compound, space group, system, functional, result
MgWO4, P-1, "Mg vacancy diffusion, ion charge: 2, path: the easiest", ML-r2SCAN on a learned potential's paths, migration barrier 1.49 eV
TlCrO4, I4122, -, ML-HSE06, electronic permittivity 4.40